Estimated by a model fitted to DFT

When the HfB$_{2}$(11$\bar{2}$0) (P6/mmm)/LuPd(100) (Pm$\bar{3}$m) interface is calculated with ML-estimated r2SCAN+rVV10, the work of separation is 4.06 J/m². We ran ML-estimated r2SCAN+rVV10 on the InAs(110) (F$\bar{4}$3m)/FeSe$_{2}$(010) (Pnnm) interface and found that its work of separation is 0.63 J/m². When C2/m Ta2Te3(20-1) on Pnma Sr3SiO(100) is calculated with ML-estimated r2SCAN+rVV10 (remark: this method failed a lab check: work of separation), the work of separation is 0.99 J/m². We ran ML-estimated r2SCAN+rVV10 on the VH$_{2}$(110) (Fm$\bar{3}$m)/Sb$_{2}$Te$_{2}$Se(0001) (R$\bar{3}$m) interface (remark: this method failed a lab check: work of separation) and found that its work of separation is 0.72 J/m². We ran ML-estimated r2SCAN+rVV10 on the PtSb(10$\bar{1}$0) (P6$_{3}$/mmc)/SrCuAs(0001) (P6$_{3}$/mmc) interface (remark: this method failed a lab check: work of separation) and found that its work of separation is 1.09 J/m². When a film of Cu(111) on YTaO$_{4}$($\bar{1}$11) (M′-fergusonite structure) is calculated with ML-estimated r2SCAN+rVV10 (remark: this method failed a lab check: a work of adhesion's change between two substrates), the work of separation is 0.74 J/m². When the Ir$_{3}$Ge$_{7}$(100) (Im$\bar{3}$m)/CrO$_{2}$(100) (P4$_{2}$/mnm) interface is calculated with ML-estimated r2SCAN+rVV10, the work of separation is 1.46 J/m². When the ZnO(10$\bar{1}$0) (P6$_{3}$mc)/Rb$_{2}$S(111) (Fm$\bar{3}$m) interface is calculated with ML-estimated r2SCAN+rVV10, the work of separation is 0.63 J/m². We ran ML-estimated r2SCAN+rVV10 on the PtSi(011) (Pnma)/Ni(111) (Fm$\bar{3}$m) interface and found that its work of separation is 3.47 J/m². When a film of Cd(0001) on MgAl$_{2}$O$_{4}$(001) (spinel structure) is calculated with ML-estimated r2SCAN+rVV10 (remark: this method failed a lab check: a work of adhesion's change between two substrates), the work of separation is 0.44 J/m². When the WB(001) (I4$_{1}$/amd)/ZrO$_{2}$(111) (Fm$\bar{3}$m) interface is calculated with ML-estimated r2SCAN+rVV10 (remark: this method failed a lab check: work of separation), the work of separation is 1.3 J/m². When the Ta$_{2}$B(101) (I4/mcm)/MoP$_{2}$(111) (Cmc2$_{1}$) interface is calculated with ML-estimated r2SCAN+rVV10, the work of separation is 4.07 J/m². When the Ru(0001) (P6$_{3}$/mmc)/ZnO(10$\bar{1}$0) (P6$_{3}$mc) interface is calculated with ML-estimated r2SCAN+rVV10 (remark: this method failed a lab check: work of separation), the work of separation is 1.92 J/m². We ran ML-estimated r2SCAN+rVV10 on the W(111) (Im$\bar{3}$m)/MoB(001) (I4$_{1}$/amd) interface and found that its work of separation is 4.74 J/m². We ran ML-estimated r2SCAN+rVV10 on the Nb(110) (Im$\bar{3}$m)/CuInO$_{2}$(01$\bar{1}$2) (R$\bar{3}$m) interface (remark: this method failed a lab check: work of separation) and found that its work of separation is 2.61 J/m². We ran ML-estimated r2SCAN+rVV10 on the Cu$_{2}$ZnSnS$_{4}$(100) (I$\bar{4}$)/CaGeN$_{2}$(001) (I$\bar{4}$2d) interface and found that its work of separation is 1.51 J/m². When the Mg(0001) (P6$_{3}$/mmc)/MgB$_{9}$N(0001) (R$\bar{3}$m) interface is calculated with ML-estimated r2SCAN+rVV10 (remark: this method failed a lab check: work of separation), the work of separation is 1.38 J/m². When the PrOBr(001) (P4/nmm)/PrBr$_{3}$(10$\bar{1}$1) (P6$_{3}$/m) interface is calculated with ML-estimated r2SCAN+rVV10, the work of separation is 0.27 J/m². We ran ML-estimated r2SCAN+rVV10 on the TiRu(100) (Pm$\bar{3}$m)/InSb(110) (F$\bar{4}$3m) interface (remark: this method failed a lab check: work of separation) and found that its work of separation is 2.57 J/m². When P21/c Pt5Se4(001) on Aem2 Ta3S2(010) is calculated with ML-estimated r2SCAN+rVV10, the work of separation is 0.46 J/m². When the LaSb(100) (Fm$\bar{3}$m)/Ag(100) (Fm$\bar{3}$m) interface is calculated with ML-estimated r2SCAN+rVV10, the work of separation is 1.35 J/m². When the TiSi(210) (Pnma)/Co(111) (Fm$\bar{3}$m) interface is calculated with ML-estimated r2SCAN+rVV10, the work of separation is 3.87 J/m². When the As(0001) (R$\bar{3}$m)/ZrSe$_{3}$(001) (P2$_{1}$/m) interface is calculated with ML-estimated r2SCAN+rVV10 (remark: this method failed a lab check: work of separation), the work of separation is 0.27 J/m². When the ScGe(001) (Cmcm)/Cd(0001) (P6$_{3}$/mmc) interface is calculated with ML-estimated r2SCAN+rVV10, the work of separation is 1.29 J/m².